Surrogate-model predictions

| compound | symmetry | case | method | remark | result |
|---|---|---|---|---|---|
| m-HfO2 | - | Be-vacancy pair (Be(Hf)–v(Hf)) | ML-predicted HSE06 | - | binding energy (positive if they attract) (Be_Hf(-1) + v_Hf(0) → Be_Hf–v_Hf(-1)) 1.45 eV |
| alpha-Al2O3 | R-3c | interstitial Cr next to interstitial Cu | estimated HSE06 | shallow levels aren't counted | transition level above valence band (+2/+1) 4.66 eV |